# Machine-learning estimates

Calculations on rhombohedral Sr3FeAlO6 (R-3c, no. 167) (evaluated at temperature T = 300 K) with ML-r2SCAN+U yield a phonon frequency at which cumulative κ_lat reaches 90% of the total of 235 cm-1.
With ML-r2SCAN+rVV10, we obtain for rhombohedral Bi2GeTe4 (R3m, no. 160) (evaluated at temperature T = 300 K) a phonon frequency at which cumulative κ_lat reaches 90% of the total of 80 cm-1.